- InP(110) contacted by RhTe: ML-DFT-r2SCAN γ_int 0.28 J m-2
- Pd3Pb on CdTe(110): ML-DFT-r2SCAN γ_int 0.49 J m-2
- RuO2 on 3C-SiC(001): ML-DFT-r2SCAN γ_int -3.23 J m-2
- O-terminated diamond(100) contacted by HfZn2: ML-DFT-r2SCAN γ_int -4.42 J m-2
- InAs(110) contacted by NbB: ML-DFT-r2SCAN γ_int 1.56 J m-2
- RhSn on InAlAs2(110): ML-DFT-r2SCAN γ_int 0.77 J m-2
- Ta5Sb4 on SiGe(110): ML-DFT-r2SCAN γ_int 1.01 J m-2
- GaSb(100) contacted by Cr3Ga: ML-DFT-r2SCAN γ_int 1.65 J m-2
- Ru2B3 on InAlP2(001): ML-DFT-r2SCAN γ_int 1.14 J m-2
- GaN(10-10) contacted by ErAs: ML-DFT-r2SCAN γ_int 1.43 J m-2
- AlGaN2(000-1) contacted by ScAl3: ML-DFT-r2SCAN γ_int -0.23 J m-2
- CdSe(000-1) contacted by MoSi2: ML-DFT-r2SCAN γ_int 1.83 J m-2